Approximate values: calculated results with some random noise added.

Property: conduction band offset of In0.5Al0.5As with respect to InP; system: the junction between the In0.5Al0.5As layer and the underlying (001)-oriented InP; approximate HSE06 value: about 0.2 eV.
For the valence band offset of Ba0.5Sr0.5Zr0.5Sn0.5O3 with respect to Ba0.5Pb0.5Zr0.5Hf0.5O3 of the Ba0.5Sr0.5Zr0.5Sn0.5O3–Ba0.5Pb0.5Zr0.5Hf0.5O3 heterointerface, coherently strained to (001)-oriented Ba0.5Pb0.5Zr0.5Hf0.5O3, approximate dielectric-dependent hybrid+SOC yields -0.8 eV.
With exchange and correlation described by approximate r²SCAN, the Em along [1 0 0] for Pd hopping between interstitial positions in monoclinic ordered Hf0.5Zr0.5O2 (Pc, ordered ferroelectric, charge state +2) is 2.2 eV.
The band offset shift (Ge − Si) for the Ge/Si(110) heterostructure with an interfacial Ge or Si atom replaced by Sn (1.59 x 10^14 cm^-2), according to approximate HSE06, is 0.0 eV.
The approximate HSE06+SOC conduction band offset of In0.0625Ga0.9375P with respect to In0.125Al0.375Ga0.5P for the In0.125Al0.375Ga0.5P–InxGa1−xP (x = 0.0625) heterointerface, coherently strained to (001)-oriented AlAs0.3125P0.6875 is about 0.30 eV.
In the case of a Σ = 7 (123) CSL boundary in molybdenum with its crowded site vacant in a 2-fold cell, the segregation energy normalised per defect from approximate LDA (VASP, on a learned potential's structure) is -1.80 eV.
Q: What is the approximate r²SCAN free energy of grain boundary segregation for H-doped Ir at 550 K? A: about -0.6 eV.
With exchange and correlation described by approximate HSE06, the substitutional impurity energy on the indium site in the bulk region of In0.5Al0.5P, referenced to the principal interface site for substitutional Ge on the Al, Ga or In site at the In0.5Al0.5P/In0.5Ga0.5P(001) heterointerface (1.55 x 10^14 cm^-2) is about 0.0 eV.
Checked the approximate r²SCAN Q (diffusion) for diffusion of the Re(Nb)-V(Nb) complex in Nb and got 4.54 eV.
Approximate r²SCAN segregation energy from bulk In0.5Al0.5As for Ga in place of Al or In at the interface of In0.5Al0.5As on InP(001) (0.72×10¹⁴ per cm²): -0.1 eV.
Within the approximate HSE06 approximation, the donor level (+/0) below Ec for the (H(i)–Al(Zr)) defect complex in baddeleyite (ZrO2) takes the value about 4.5 eV.
